Neural-network predictions for real and hypothetical materials (not simulated directly)

ML-DFT-HSE06 predicts that La19Si18.3O57.6N5 glass (remark: a learned potential made the glass) has an estimated bandgap with tail states of 4.98 eV.

ML-DFT-HSE06 predicts that Mg27.9Si17.8O35.8N18.5 glass (remark: a learned potential made the glass) has an estimated bandgap with tail states of 3.88 eV.

ML-DFT-HSE06 gives amorphous Mg57Si36Ti7 oxynitride with 32% N (remark: a learned potential made the glass) an estimated bandgap with tail states of 3.70 eV.

ML-DFT-r2SCAN gives Mg24.5Si8.7Ta4.1Al4.1O58.5 glass (remark: a learned potential made the glass) an estimated bandgap with tail states of 4.10 eV.

ML-DFT-r2SCAN predicts that amorphous Ge63Al31Y6 oxynitride with 37% N (remark: a learned potential made the glass) has an estimated bandgap with tail states of 2.86 eV.

ML-DFT-HSE06 predicts that arsenic-selenium glass (35 at.% As and 65 at.% Se) (remark: a learned potential made the glass) has an estimated electronic band gap ignoring tail states of 2.19 eV.

ML-DFT-HSE06 predicts that Si27Mg9.5O63.5 glass (remark: a learned potential made the glass) has an estimated bandgap with tail states of 5.58 eV.

ML-DFT-HSE06 predicts that antimony-phosphorus-selenium glass (4 at.% Sb, 58 at.% P and 38 at.% Se) (remark: a learned potential made the glass) has an estimated electronic band gap ignoring tail states of 2.05 eV.

ML-DFT-r2SCAN gives amorphous Si87Y13 oxynitride with 40% N (remark: a learned potential made the glass) an estimated bandgap with tail states of 3.50 eV.

ML-DFT-HSE06 predicts that Ga27.8Sc5.4Al4.6La3.7O50.9N7.6 glass (remark: a learned potential made the glass) has an estimated bandgap with tail states of 3.90 eV.

ML-r²SCAN+D3 gives antimony-tellurium glass (33 at.% Sb and 67 at.% Te) (remark: a learned potential made the glass) an estimated electronic band gap ignoring tail states of 0.89 eV.

ML-DFT-HSE06 predicts that gallium-germanium-tellurium glass (11 at.% Ga, 16 at.% Ge and 73 at.% Te) (remark: a learned potential made the glass) has an estimated electronic band gap ignoring tail states of 1.27 eV.